Surrogate-model predictions

| Formula | Theory | Remark | Work of separation [J/m²] |
|---|---|---|---|
| Na(110) with a Ni₃Ge(100) overlayer | ML-estimated r2SCAN+rVV10 | - | 1.6 |
| PtGe₂(010) with a MoSi₂(101) overlayer | ML-estimated r2SCAN+rVV10 | - | 2.5 |
| SrO(100) with a cubic La(110) overlayer | ML-estimated r2SCAN+rVV10 | this method failed a lab check: work of separation | 1.1 |
| Nd(0001) with a Pd₃Sn(111) overlayer | ML-estimated r2SCAN+rVV10 | - | 3 |
| ferroelectric orthorhombic ZrO₂(100) with a HoRh(100) overlayer | ML-estimated r2SCAN+rVV10 | this method failed a lab check: work of separation | 2 |
| NiSb(0001) with a Cu(111) overlayer | ML-estimated r2SCAN+rVV10 | - | 3 |
| CrB(010) with a TaAs(101) overlayer | ML-estimated r2SCAN+rVV10 | - | 4.1 |
| Cmcm BaPd(010) on P63/mmc AuSn(0001) | ML-estimated r2SCAN+rVV10 | - | 2.1 |
| CsICl₂(011̄2) with a B₁₃C₂(011̄5) overlayer | ML-estimated r2SCAN+rVV10 | this method failed a lab check: work of separation | 0.9 |
| InSe(0001) [P6₃/mmc] with a Ti₅Se₄(100) overlayer | ML-estimated r2SCAN+rVV10 | this method failed a lab check: work of separation | 0.3 |
| graphite-structured C(0001)–Li(110) interface | ML-estimated r2SCAN+rVV10 | this method failed its lab check | 0.7 |
| β-W(110) with a Ti₂GaN(0001) overlayer | ML-estimated r2SCAN+rVV10 | - | 5.3 |
| YRh₂(110) with a RhSi(110) overlayer | ML-estimated r2SCAN+rVV10 | - | 3.8 |
| CrO₂(110) with a PdAs₂(110) overlayer | ML-estimated r2SCAN+rVV10 | - | 1.2 |
| AlF₃(101̄0)–CuAu(101) interface | ML-estimated r2SCAN+rVV10 | this method failed a lab check: a work of adhesion's change between two substrates | 0.3 |
| Ibam Ti6Ge5(010) on Cc Ga2Se3(010) | ML-estimated r2SCAN+rVV10 | this method failed a lab check: work of separation | 1.3 |
| Zr₂Si(211) with a ThIr₅(101̄0) overlayer | ML-estimated r2SCAN+rVV10 | - | 4.9 |
| SrSn(001) with a 1T'-MoTe₂(001) overlayer | ML-estimated r2SCAN+rVV10 | - | 0.6 |
| I4/mmm TiAl3(101) on I41md TaAs(001) | ML-estimated r2SCAN+rVV10 | - | 4.4 |
| CsF(100) with a Ni(100) overlayer | ML-estimated r2SCAN+rVV10 | this method failed a lab check: work of separation | 0.3 |
| HfGeO₄(001)–Ce(001) interface | ML-estimated r2SCAN+rVV10 | this method failed a lab check: a work of adhesion's change between two substrates | 2.9 |
| PdTe(101̄0) with a Cu(110) overlayer | ML-estimated r2SCAN+rVV10 | - | 1.8 |
| Ag(111) with a Sn(100) overlayer | ML-estimated r2SCAN+rVV10 | - | 1.5 |
| P63/mmc Ti3Al(0001) on P-6m2 WC(11-20) | ML-estimated r2SCAN+rVV10 | - | 5.8 |